Surrogate-model predictions

compound & symmetry & case & method & migration barrier [eV] \\
\hline
HfSiO4 & I41/amd & Sr migration by the interstitial mechanism, zircon-type, charge +2 & estimated HSE06 & 0.44 \\
corundum Al2O3 & R-3c, #167 & vacancy-assisted diffusion of substitutional Ni on Al sites, net charge 0 & ML-predicted HSE06 & 3.06 \\
SnO & P4/nmm & Ge migration by the interstitial mechanism, tetragonal, charge 0 & ML-predicted r2SCAN & 0.79 \\
orthorhombic YF3 & Pnma, #62 & Hf_{i} migration, doubly positive & surrogate r2SCAN & 1.79 \\
α-quartz GeO2 & P3_121, #152 & vacancy-assisted diffusion of substitutional C on O sites, doubly positive & estimated r2SCAN & 2.8 \\
bixbyite Sc2O3 & Ia-3, #206 & Re_{i} migration, triply positive & surrogate r2SCAN & 2.33 \\
4H-SiC & P6_3mc, #186 & S_{i} migration, singly positive & ML-estimated r2SCAN & 1.88 \\
fluorite-type CaF2 & Fm-3m, #225 & vacancy-assisted diffusion of substitutional Nb on Ca sites, net charge 0 & ML-r2SCAN & 2.83 \\